Estimated by a model fitted to DFT

* cubic Y2O3 in Ia-3, Li-on-Y substitution adjacent to the Cu interstitial: ML-HSE06 (remark: shallow levels aren't counted) 0/-1 level below the conduction band minimum 2.66 eV
* bixbyite In2O3, 1NN complex of the Y_In substitutional defect with interstitial O: ML-HSE06 (remark: shallow levels aren't counted) distance of the +1/0 level below the conduction band 1.63 eV
* diamond, Si_C-K_i complex: ML-predicted HSE06 (remark: shallow levels aren't counted) transition level below conduction band (+1/-1) 0.03 eV
* β-Ga2O3, interstitial Cl next to interstitial Fe: ML-predicted HSE06 (remark: shallow levels aren't counted) +1/0 transition level relative to the CBM (downward) 0.91 eV
* hafnon, HfSiO4, Sc on Si's site next to interstitial Si: surrogate HSE06 (remark: shallow levels aren't counted) ε(+3/+1) measured down from the conduction band edge 3.08 eV
* wurtzite GaN in P63mc, complex of a vacancy on the Ga site and a Li interstitial: ML-HSE06 (remark: shallow levels aren't counted) 0/-1 level below the conduction band minimum 2.15 eV
* monoclinic HfO2 in P21/c, Sc on the Hf site beside Br in place of one O atom: ML-estimated HSE06 (remark: shallow levels aren't counted) E_C − ε(0/-1) 0.27 eV
* alpha-quartz SiO2, K_Si-C_i pair: estimated HSE06 (remark: shallow levels aren't counted) transition level below conduction band (+1/0) 4.91 eV
* alpha-Al2O3, single Be atom replacing Al in the first coordination shell of the N_i defect: ML-HSE06 (remark: shallow levels aren't counted) distance of the +3/+2 level below the conduction band 7.95 eV
* zinc-blende GaP in F-43m, 1NN complex of an interstitial Cu atom with the O-on-P substitution: surrogate HSE06 (remark: shallow levels aren't counted) ε(+2/0) measured down from the conduction band edge 1.49 eV
* m-ZrO2, one C atom in place of a host Zr atom directly beside a single Ti atom replacing Zr: surrogate HSE06 (remark: shallow levels aren't counted) -3/-5 level below the conduction band minimum 0.24 eV